Estimates, from a fitted model

# ML-estimated highest zone-centre phonon frequency [wavenumbers]; ML-estimated Debye temperature [kelvins]; ML-estimated volume per atom [Å³]
K2Ni(WO4)2, 960, 298, 15.46
NiLi4O6Cl2N2, 1400, 347, 12.66
indium gallium nitride (In<sub>0.51</sub>Ga<sub>0.49</sub>N), 680, 482, 13.31
Sr4Zn6Te2Se13S3, 320, 224, 25.4
BiCu2FeSe5, 250, 189, 23.0
neodymium selenide (NdSe<sub>2</sub>) (space group P2<sub>1</sub>/c), 210, 256, 24.5
Li-Ag-Au compound LiAgAu<sub>2</sub> (space group P-6m2), 270, 188, 15.87
Pr(CoSb₃)₄, 250, 297, 22.5
sodium manganese chloride (Na<sub>2</sub>MnCl<sub>6</sub>), 350, 200, 23.8
MoCuSr<sub>2</sub>P<sub>2</sub>O<sub>11</sub>, 1200, 396, 13.25
ScC2, 1600, 536, 11.40
cadmium rhenium sulfide (Cd<sub>2</sub>Re<sub>2</sub>S<sub>7</sub>), 420, 250, 20.3
KLaW<sub>2</sub>S<sub>8</sub>, 490, 190, 25.3
Sc<sub>2</sub>Sr<sub>3</sub>O<sub>5</sub>Se, 680, 374, 16.40
Cs3P4H5O14, 2300, 247, 14.81
Ba7CrP4S20, 630, 235, 26.0
NiO<sub>6</sub>S<sub>2</sub>, 1300, 374, 12.65
Zn<sub>3</sub>Sc<sub>4</sub>C<sub>12</sub>N<sub>18</sub>, 2100, 388, 14.88
TiSiMg<sub>2</sub>O<sub>6</sub>, 910, 732, 10.01
Sc-Bi compound ScBi, 180, 220, 26.7
ZnCo2S4, 390, 399, 16.06
calcium osmium platinum oxide (CaOs<sub>0.45</sub>Pt<sub>0.55</sub>O<sub>3</sub>), 710, 379, 11.71
LuH<sub>1.96</sub>N<sub>0.0196</sub>O<sub>0.0004</sub>, 1200, 371, 10.64
Tl<sub>2</sub>GeF<sub>6</sub>, 580, 156, 17.05
Ho<sub>3</sub>BS<sub>3</sub>O<sub>3</sub>, 1000, 332, 16.32
CuGe<sub>3</sub>CN<sub>6</sub>, 2000, 363, 14.12
CaBaSi<sub>2</sub>O<sub>6</sub>, 1100, 457, 13.83
KCoH<sub>2</sub>CO<sub>5</sub>, 2800, 395, 10.84
SrSb<sub>2</sub>P<sub>4</sub>O<sub>12</sub>, 1200, 321, 15.13
bismuth chloride (BiCl), 180, 117, 30.7
aluminum sulfide (AlS), 480, 323, 20.9
AgP<sub>2</sub>O, 770, 278, 17.05